| Compound | Space group | Case | Method | Remark | Result |
|---|---|---|---|---|---|
| CaZr₂H₆ | R-3m | (0001) surface | ML-r²SCAN | - | surface energy 0.80 J/m^2 |
| Sb | R-3m | isolated Cu impurity | ML-r2SCAN+rVV10 | - | heat of solution with respect to the pure elemental solute 1.14 eV |
| junction between Mg₀.₄₃₇₅Zn₀.₅₆₂₅S and Zn₀.₃₁₂₅Mg₀.₆₈₇₅S₀.₈₇₅Se₀.₁₂₅, pseudomorphic on Zn₀.₅₆₂₅Mg₀.₄₃₇₅S(001) | - | - | ML-HSE06 with spin–orbit coupling | this method failed a lab check | valence band lineup (first layer measured from the second layer) 0.03 eV |
| Cs4AuCl3 | Cmmm | neutral Au vacancy, Au-rich | ML-r2SCAN+rVV10 | - | formation enthalpy 1.20 eV |
| Y₄ThGa₅ | I4/m | (120) surface | ML-GGA-PBEsol | - | E_vac − EF 3.47 eV |
| Cd0.5Mg0.5Te/Hg0.125Cd0.875Te on MgTe(001) | - | - | ML-HSE06 with spin–orbit coupling | this method failed a lab check | valence band lineup (first layer measured from the second layer) -0.44 eV |
| Cs₃V₂Cl₉ | P6₃/mmc | - | ML-r2SCAN+U+rVV10 | - | hole effective mass 11.1 m₀ |
| junction between BiSc₀.₂₅Al₀.₇₅O₃ and LaY₀.₅Al₀.₅O₃, pseudomorphic on BiAl₀.₅Lu₀.₅O₃(001) | - | - | an ML model of a dielectric-dependent hybrid with spin–orbit coupling | this method failed a lab check | conduction band lineup (second layer measured from the first layer) 2.68 eV |
| SrHf₂O₅ | Cmcm | (001) surface | ML-r²SCAN | - | surface energy 1.03 J/m^2 |
| BaSrMg₂O₄ | P2₁2₁2₁ | - | ML-r2SCANh | - | predicted electronic band gap 4.98 eV |
| ZrSiTe/1L ZrS₂ | - | - | ML-r2SCAN+rVV10 with HSE06 band edges | this method failed a lab check | electron barrier height 0.29 eV |
| SrBr2·2H2O | C2/c | - | ML-r²SCAN | - | formation energy from the elements -1.55 eV per atom |
| SrPtSi₃ | I4mm | - | ML-r²SCAN | - | rigidity modulus 57 GPa |
| Ca₂RuSbO₆ | P2₁/c | - | ML-r²SCAN | - | electron band mass 8.7 m₀ |
| Ru | P63/mmc | dilute Mo solute | ML-r²SCAN | - | heat of solution with respect to the pure elemental solute -0.24 eV |
| La₇Zr₇ScNi₁₆O | P4/mmm | - | ML-r²SCAN | - | plasma frequency 3.46 eV |
| In0.125Al0.875N/Al0.125Ga0.875N on GaN(10−10) | - | - | ML-HSE06 with spin–orbit coupling | this method failed a lab check | conduction band lineup (second layer measured from the first layer) -0.39 eV |
| Hf₂Ge₄PdRu | P-3 | - | ML-r²SCAN | - | plasma frequency 3.05 eV |
| Ho₂Ni₂Ga | Immm | - | ML-r²SCAN | 4f levels left out | predicted electronic band gap 0.00 eV |
| amorphous As oxynitride with 23% N | - | - | an ML model of a learned potential | - | ρ_mass 3.94 g/cm3 |
| Mn2Pd2H | Cmce | (010) surface | ML-r²SCAN | - | E_vac − EF 4.39 eV |
| NaAl₃CuSi₃S₁₀ | P-1 | - | ML-HSE | - | optical permittivity ε_opt 4.73 |
| interface between crystalline Mo₃Ni and Al₂O₃, with 2 O/nm² at the interface | - | - | ML-r²SCAN | a learned potential made the glass | ideal work of separation with unrelaxed surfaces 2.09 J/m^2 |
| Pt(111)–Nb₂C(01−11) (anti-CdI2 type) interface | - | - | ML-r2SCAN+rVV10 | this method failed a lab check | interfacial work of separation 4.64 J/m^2 |
| amorphous Sr45Ge41Al14 oxide | - | - | ML-HSE | a learned potential made the glass | predicted bandgap energy with band tails included 4.75 eV |
| Ba₇Sr₇Se₈O₃₈ | C2/m | - | ML-r2SCANh | - | optical permittivity ε_opt 3.05 |
| Ho3InC | Pm-3m | neutral In vacancy, In-rich | ML-r²SCAN | - | formation enthalpy 4.04 eV |
| SrGdGaTiTe₆ | P4/nmm | - | ML-PBE0 | - | formation energy from the elements -1.10 eV per atom |
| GaAs0.5Sb0.5/In0.4375Al0.5625As0.875Sb0.125 on GaSb(001) | - | - | ML-HSE06 with spin–orbit coupling | this method failed a lab check | conduction band lineup (second layer measured from the first layer) 0.22 eV |
| CuAlSn₂As₄ | P-42c | (211) surface | ML-r²SCAN | - | surface energy 0.75 J/m^2 |
| a-La₂O₃-Al₂O₃-SiO₂ (31.9 mol% SiO₂ and 17.6 mol% Al₂O₃, balance La₂O₃) | - | - | an ML model of a learned potential | - | ρ_mass 5.06 g/cm3 |
| CaZrTeO₆ | P-31c | neutral Zr vacancy (V_Zr), Zr-rich | ML-r²SCAN | - | formation enthalpy 15.41 eV |